Predictions of a model fitted to DFT for known or invented materials (not calculations):

ML-r2SCAN+rVV10 run on amorphous Si69Ca31 at 2.645 g/cm³ (remark: a learned potential made the glass) finished: Young's modulus = 86 GPa
ML-r2SCAN run on Au3Pd (P4/mmm), (102) surface finished: work function = 5.19 eV
ML-r2SCAN with HSE06 band edges run on Ta2FeNO5 (I4/mmm, tetragonal), substitutional magnesium impurity at the iron site (remark: further charges may be stable) finished: transition level above valence band (0/-1) = 0.49 eV
ML-r2SCAN with HSE06's shift run on amorphous Si0.84Ti0.16OxNy (N/(N+O) = 0.2) (remark: a learned potential made the glass; this method failed a lab check) finished: predicted Tauc gap = 3.95 eV
ML-r2SCAN+rVV10 run on tetragonal TiAl3(001) on an orthorhombic AlGaN2(010) [wurtzite (10-10)] substrate (remark: this method failed a lab check) finished: work of separation = 2.79 J/m²
ML-HSE06 with spin-orbit coupling where it matters, over all directions run on BiSeO4 (Cmcm) finished: electron effective mass = 0.84 m_e
ML-r2SCAN run on RaGa2Si2O8 (I-4m2, tetragonal) finished: static dielectric constant = 7.3
ML-GW (G0W0@r2SCAN) run on HgHfSe2 (P-3m1, trigonal) finished: predicted band gap = 1.00 eV
ML-r2SCAN run on Sn/BeTe(001) interface finished: interface energy = 0.45 J/m²
ML-r2SCAN run on amorphous W0.65La0.35OxNy (N/(N+O) = 0.62) (remark: a learned potential made the glass) finished: static dielectric constant = 21.3
ML-r2SCAN run on Mo, isolated S solute atom finished: heat of solution from its element = 1.24 eV
ML-HSE06 on a learned potential's paths run on PbHfO3 (Amm2, orthorhombic), oxygen vacancy hopping, ion charge: -2, path: the easiest finished: migration barrier = 0.49 eV
ML-r2SCAN run on a-SiO2/a-HfO2 (oxide layer: 50% V + 50% Yb) (remark: a learned potential made the glass; this method failed a lab check; the HfO2 is largely crystalline) finished: threshold shift = -0.117 V
an ML model of a learned potential run on amorphous As19Ge13S68 finished: density = 2.60 g/cm³
ML-r2SCAN+rVV10 run on cubic PtP2(110) on a hexagonal InGaO3(11-20) substrate (remark: this method failed a lab check) finished: work of separation = 1.62 J/m²
ML-RPBE run on Hf4FeN2 (Cmcm, orthorhombic), (023) slab finished: adsorption energy of CO by RPBE = -2.51 eV